Formula & Functional & Remark & Effective work function (EWF) [eV] \\
\hline
Ca$_{3}$Ti gate electrode on amorphous ZrO$_{2}$ & ML-r²SCAN & a learned potential made the glass; this method failed a lab check & 3.55 \\
Y3Zn on amorphous HfO2 & ML-r²SCAN & a learned potential made the glass; this method failed a lab check & 3.30 \\
crystalline Ta$_{3}$MoN$_{4}$ gate electrode on amorphous Al$_{2}$O$_{3}$ & ML-r²SCAN & a learned potential made the glass; this method failed a lab check & 5.09 \\
Pb3La on amorphous Al2O3 & ML-r²SCAN & a learned potential made the glass; this method failed a lab check & 3.64 \\
crystalline W$_{3}$SrC$_{4}$ gate electrode on amorphous HfO$_{2}$, interfacial oxygen 2 nm⁻² & ML-r²SCAN & a learned potential made the glass; this method failed a lab check & 4.15 \\
crystalline Nb$_{3}$TiN$_{4}$ gate electrode on amorphous Al$_{2}$O$_{3}$, interfacial oxygen 4.5 nm⁻² & ML-r²SCAN & a learned potential made the glass; this method failed a lab check & 5.33 \\
GaCr gate electrode on amorphous SiO$_{2}$ & ML-r²SCAN & a learned potential made the glass; this method failed a lab check & 4.27 \\
TiTa gate electrode on amorphous Al$_{2}$O$_{3}$ & ML-r²SCAN & a learned potential made the glass; this method failed a lab check & 3.75 \\
largely disordered LuTi gate electrode on amorphous HfO$_{2}$, interfacial oxygen 2 nm⁻² & ML-r²SCAN & a learned potential made the glass; this method failed a lab check & 3.40 \\
GaPb on amorphous Al2O3 & ML-r²SCAN & a learned potential made the glass; this method failed a lab check & 4.09 \\
Pt3Cr on amorphous Al2O3 & ML-r²SCAN & a learned potential made the glass; this method failed a lab check & 5.07 \\
largely disordered PtY gate electrode on amorphous HfO$_{2}$, interfacial oxygen 2 nm⁻² & ML-r²SCAN & a learned potential made the glass; this method failed a lab check & 3.51 \\
crystalline ReNb on amorphous Al2O3 with 7 O/nm² between them & ML-r²SCAN & a learned potential made the glass; this method failed a lab check & 4.62 \\
Sr$_{3}$Fe gate electrode on amorphous HfSiO$_{4}$, interfacial oxygen 7 nm⁻² & ML-r²SCAN & a learned potential made the glass; this method failed a lab check & 3.66 \\
crystalline MoNbN2 on amorphous ZrO2 & ML-r²SCAN & a learned potential made the glass; this method failed a lab check & 3.71 \\
Ni$_{3}$Fe gate electrode on amorphous Al$_{2}$O$_{3}$ & ML-r²SCAN & a learned potential made the glass; this method failed a lab check & 4.44 \\